Within ML-r2SCAN meta-GGA, amorphous W–Ca–Ta–B (56 at.% W, 12 at.% Ca, 7 at.% Ta and 25 at.% B) (remark: a learned potential made the glass) is found to have a density of 12.9 g/cc. Within ML-r2SCAN+rVV10, amorphous Ni–Ge–Te–Se (19 at.% Ni, 16 at.% Ge, 35 at.% Te and 30 at.% Se) (remark: a learned potential made the glass) is found to have a density of 5.1 g/cc. Within ML-r2SCAN+rVV10, amorphous In-Y-O (cation ratio In:Y = 77:23) (remark: a learned potential made the glass) is found to have a density of 6.5 g/cc. amorphous Si-Ga-O-N (cation ratio Si:Ga = 87:13, N/(N+O) = 0.46) was studied in ML-r2SCAN+rVV10 (remark: a learned potential made the glass), where its density equals 3.0 g/cc. Within ML-r2SCAN+rVV10, amorphous Si-B-Al-O-N (cation ratio Si:B:Al = 49:40:11, N/(N+O) = 0.34) (remark: a learned potential made the glass) is found to have a density of 2.3 g/cc. amorphous Hf39Zr20B25Si16 was studied in ML-r2SCAN meta-GGA (remark: a learned potential made the glass), where its density equals 9.5 g/cc. amorphous SiSrTiOx (Si:Sr:Ti = 68:16:16) was studied in ML-r2SCAN+rVV10 (remark: a learned potential made the glass), where its density equals 2.9 g/cc. amorphous Si-Mg-B-O-N (cation ratio Si:Mg:B = 54:40:6, N/(N+O) = 0.42) was studied in ML-r2SCAN+rVV10 (remark: a learned potential made the glass), where its density equals 2.8 g/cc. Within ML-r2SCAN+rVV10, amorphous Ge–Sb–Te (20 at.% Ge, 9 at.% Sb and 71 at.% Te) (remark: a learned potential made the glass) is found to have a density of 5.6 g/cc. Within ML-r2SCAN+rVV10, amorphous SiNaBZrOx (Si:Na:B:Zr = 47:22:20:11) (remark: a learned potential made the glass) is found to have a density of 2.6 g/cc. amorphous Ta46Si32Zr22 oxide was studied in ML-r2SCAN+rVV10 (remark: a learned potential made the glass), where its density equals 5.5 g/cc. amorphous Si-B-Zr-O-N (cation ratio Si:B:Zr = 92:4:4, N/(N+O) = 0.23) was studied in ML-r2SCAN+rVV10 (remark: a learned potential made the glass), where its density equals 2.5 g/cc. Within ML-r2SCAN meta-GGA, amorphous Ni–Te (23 at.% Ni and 77 at.% Te) (remark: a learned potential made the glass) is found to have a density of 6.0 g/cc. Within ML-r2SCAN+rVV10, amorphous Ga18As37Ge8Se37 (remark: a learned potential made the glass) is found to have a density of 4.7 g/cc. amorphous Zn76Ga13Mg11 oxide was studied in ML-r2SCAN+rVV10 (remark: a learned potential made the glass), where its density equals 5.2 g/cc. Within ML-r2SCAN meta-GGA, amorphous Fe–Si–P (66 at.% Fe, 26 at.% Si and 8 at.% P) (remark: a learned potential made the glass) is found to have a density of 6.6 g/cc. amorphous Hf60Zr29Co11 oxide was studied in ML-r2SCAN+rVV10 (remark: a learned potential made the glass), where its density equals 8.0 g/cc. amorphous La-Al-O-N (cation ratio La:Al = 78:22, N/(N+O) = 0.07) was studied in ML-r2SCAN+rVV10 (remark: a learned potential made the glass), where its density equals 5.8 g/cc. amorphous Ni61Mg30B9 oxynitride with 6% N was studied in ML-r2SCAN+rVV10 (remark: a learned potential made the glass), where its density equals 4.4 g/cc. amorphous Ta–Sb–Se–S (26 at.% Ta, 24 at.% Sb, 31 at.% Se and 19 at.% S) was studied in ML-r2SCAN+rVV10 (remark: a learned potential made the glass), where its density equals 6.9 g/cc. Within ML-r2SCAN+rVV10, amorphous Sn–Zn (54 at.% Sn and 46 at.% Zn) (remark: a learned potential made the glass) is found to have a density of 6.4 g/cc. amorphous Zr–Co–Ta–Ni (60 at.% Zr, 18 at.% Co, 13 at.% Ta and 9 at.% Ni) was studied in ML-r2SCAN meta-GGA (remark: a learned potential made the glass), where its density equals 8.3 g/cc. amorphous Ge–Sb–Se (9 at.% Ge, 8 at.% Sb and 83 at.% Se) was studied in ML-r2SCAN+rVV10 (remark: a learned potential made the glass), where its density equals 4.4 g/cc. amorphous Si65Cu30Al5 oxide was studied in ML-r2SCAN+rVV10 (remark: a learned potential made the glass), where its density equals 2.8 g/cc.